Surrogate-model predictions

Calculations on an Al atom occupying an In site paired with a Mo atom occupying an In site in bixbyite In2O3 with ML-estimated HSE06 (remark: shallow levels aren't counted) yield a +3/+2 charge-state transition energy above the VBM of 1.69 eV.
With estimated HSE06, we obtain for substitutional Cu on the C sublattice beside an Al_C substitution in C (Fd-3m) (remark: shallow levels aren't counted) an energy of the +1/0 transition above the valence band top of 0.53 eV.
With estimated HSE06, we obtain for a nearest-neighbor pair of a Co_i interstitial and Pt replacing a Si atom in diamond cubic Si (Fd-3m) (remark: shallow levels aren't counted) a (+1/0) level measured from the valence band maximum of 0.48 eV.
Calculations on the Au_C-S_C complex in 4H-SiC (P63mc) with ML-HSE06 (remark: shallow levels aren't counted) yield a +1/0 ionization level above the VBM of 1.78 eV.
With estimated HSE06, we obtain for the S-on-O substitution adjacent to Hf on the Al sublattice in sapphire (Al2O3) (remark: shallow levels aren't counted) a +3/+2 charge-state transition energy above the VBM of 1.28 eV.
Calculations on Br on O's site next to interstitial Mn in monoclinic HfO2 with ML-estimated HSE06 (remark: shallow levels aren't counted) yield a ε(0/-1) − E_V of 5.26 eV.
Calculations on C on Si's site next to Na on Si's site in alpha-quartz SiO2 (P3221) with surrogate HSE06 (remark: shallow levels aren't counted) yield a transition level above valence band (-1/-2) of 3.43 eV.
Calculations on a single La atom replacing Cd in the first coordination shell of one Cu atom in place of a host Cd atom in zinc-blende CdTe (F-43m) with ML-predicted HSE06 (remark: shallow levels aren't counted) yield a transition level above valence band (+1/0) of 0.04 eV.
Calculations on Mg on Si's site next to Ta on Si's site in β-Si3N4 with ML-estimated HSE06 (remark: shallow levels aren't counted) yield a transition level for -2/-3 relative to the VBM of 5.59 eV.
Calculations on a complex of a Hf dopant on an Al site and interstitial vanadium in AlN with ML-estimated HSE06 (remark: shallow levels aren't counted) yield a transition level above valence band (+4/+3) of 0.96 eV.
Calculations on a complex of Cl replacing a N atom and interstitial Co in h-BN (P63/mmc) with ML-HSE06 (remark: shallow levels aren't counted) yield a thermodynamic charge transition level (+3/+1) from the valence band of 1.93 eV.
With surrogate HSE06, we obtain for Al on Hf's site next to K on Zr's site in HfZrO4 (Pc) (an ordered alloy) (remark: shallow levels aren't counted) a -1/-2 ionization level above the VBM of 1.38 eV.
Calculations on a nearest-neighbor pair of a Ga_As substitution and C substituting for Ga in zinc-blende GaAs with estimated HSE06 (remark: shallow levels aren't counted) yield a ε(+1/0) referenced to the valence band edge of 0.23 eV.
Calculations on O substituting for Se with a single Ge atom replacing W as its nearest neighbour in 2H-WSe2 (P63/mmc) with ML-predicted HSE06 (remark: shallow levels aren't counted) yield a 0/-1 ionization level above the VBM of 0.3 eV.
With surrogate HSE06, we obtain for Se on O's site next to interstitial Si in orthorhombic Si2N2O (remark: shallow levels aren't counted) a ε(+1/0) referenced to the valence band edge of 3.24 eV.
With estimated HSE06, we obtain for Sn in place of one Zr atom beside Na in place of one Zr atom in monoclinic ZrO2 (remark: shallow levels aren't counted) a -1/-3 thermodynamic level (from VBM) of 1.74 eV.
With surrogate HSE06, we obtain for C replacing a Ge atom paired with Sb at a Ge site in diamond-cubic Ge (remark: shallow levels aren't counted) a (0/-1) level measured from the valence band maximum of 0.67 eV.
With surrogate HSE06, we obtain for Cu on Y's site next to interstitial F in cubic Y2O3 (remark: shallow levels aren't counted) a 0/-1 level relative to the VBM of 1.29 eV.
With ML-predicted HSE06, we obtain for Sc on Zr's site next to Sc on Zr's site in zircon, ZrSiO4 (remark: shallow levels aren't counted) a position of the 0/-1 level above the VBM of 0.89 eV.
Calculations on the Nb_Si-Si_Hf complex in HfSiO4 (I41/amd) with ML-HSE06 (remark: shallow levels aren't counted) yield a -1/-2 thermodynamic level (from VBM) of 5.52 eV.
Calculations on In occupying one Be site directly beside Y occupying one Be site in wurtzite BeO with ML-estimated HSE06 (remark: shallow levels aren't counted) yield a -1/-2 level, VBM-referenced of 8.44 eV.
Calculations on the nearest-neighbour configuration of one Cd atom in place of a host Ge atom and the S_O substitutional defect in quartz-type GeO2 with ML-HSE06 (remark: shallow levels aren't counted) yield a +1/0 level, VBM-referenced of 2.22 eV.
Calculations on substitutional Nb on the Zn site adjacent to Al substituting for Zn in sphalerite ZnSe with estimated HSE06 (remark: shallow levels aren't counted) yield a ε(+2/+1) referenced to the valence band edge of 1.57 eV.
With ML-estimated HSE06, we obtain for C on Sn's site next to P on Sn's site in litharge-type SnO (remark: shallow levels aren't counted) a +1/-1 charge-state transition energy above the VBM of 0.6 eV.